Surrogate-model predictions

According to ML-r2SCAN+rVV10, hexagonal CuS(0001)/hexagonal Sc5Si3(0001) has a work of separation per unit area of 3.68 J/m2.
According to ML-r2SCAN+rVV10, tetragonal NbP(101)/hexagonal Y5Si3(10-10) has a work of separation per unit area of 2.99 J/m2.
According to ML-r2SCAN+rVV10, cubic K2O(111)/rhombohedral MnTiO3(0001) has a work of separation per unit area of 0.93 J/m2.
At the ML-r2SCAN+rVV10 level, cubic La(110)/cubic LaRu2(110) shows a work of separation per unit area of 3.28 J/m2.
At the ML-r2SCAN+rVV10 level, Au(111) on Si3N4(10−10) (α-silicon nitride structure) (remark: this method failed its lab check) shows an interface separation energy of 1.57 J/m2.
According to ML-r2SCAN+rVV10, cubic ErMg(100)/cubic ZrRu(100) has a work of separation per unit area of 3.85 J/m2.
According to ML-r2SCAN+rVV10, rhombohedral Cs2O(0001)/rhombohedral RbSmS2(0001) has a work of separation per unit area of 0.4 J/m2.
According to ML-r2SCAN+rVV10, hexagonal MnBi(10-10)/W(100) [Im-3m] has a work of separation per unit area of 3.02 J/m2.
According to ML-r2SCAN+rVV10, rhombohedral PtCoO2(01-12)/cubic Cu(111) has a work of separation per unit area of 2.26 J/m2.
According to ML-r2SCAN+rVV10, Ca(001) on YAlO3(001) (remark: this method failed a lab check: a work of adhesion's change between two substrates) has an interface separation energy of 1.18 J/m2.
At the ML-r2SCAN+rVV10 level, Pnma Ir2Si(100) on Pmmn Cu3Al(001) shows a work of separation per unit area of 3.92 J/m2.
According to ML-r2SCAN+rVV10, Sr(001) on PbO(001) (remark: this method failed a lab check: a work of adhesion's change between two substrates) has an interface separation energy of 0.4 J/m2.
According to ML-r2SCAN+rVV10, TiO2(112) [I4_1/amd]/tetragonal Ga2AsP(001) [zincblende (100)] has a work of separation per unit area of 0.87 J/m2.
According to ML-r2SCAN+rVV10, cubic AlSb(110)/cubic MgSe2(100) has a work of separation per unit area of 0.48 J/m2.
According to ML-r2SCAN+rVV10, Pm-3m FeRh(110) on Fm-3m Pb(111) has a work of separation per unit area of 2.18 J/m2.
According to ML-r2SCAN+rVV10, hexagonal Ti2GaC(0001)/trigonal Sc2C(01-11) has a work of separation per unit area of 3.17 J/m2.
At the ML-r2SCAN+rVV10 level, Fm-3m K2Te(111) on Amm2 BaTiO3(010) shows a work of separation per unit area of 0.25 J/m2.
According to ML-r2SCAN+rVV10, Pm-3m MgPd(111) on Pm-3m ScPt3(110) has a work of separation per unit area of 3.88 J/m2.
According to ML-r2SCAN+rVV10, Ir(001) on CoSi(110) (remark: this method has passed no lab check, and failed one on pairs that react) has an interface separation energy of 4.52 J/m2.
At the ML-r2SCAN+rVV10 level, orthorhombic Ag3Sn(100)/orthorhombic Pt2Ge3(100) shows a work of separation per unit area of 2.08 J/m2.
According to ML-r2SCAN+rVV10, rhombohedral Ba2PCl(10-14)/rhombohedral RbLaSe2(10-14) has a work of separation per unit area of 0.99 J/m2.
According to ML-r2SCAN+rVV10, tetragonal Ir3Si(101)/cubic HfW2(111) has a work of separation per unit area of 6.59 J/m2.
According to ML-r2SCAN+rVV10, P4/mmm TaRu(101) on P-3m1 MgCl2(0001) (remark: this method failed a lab check: work of separation) has a work of separation per unit area of 0.28 J/m2.
According to ML-r2SCAN+rVV10, cubic Pd13Te3(111)/orthorhombic CaAg(010) has a work of separation per unit area of 2.9 J/m2.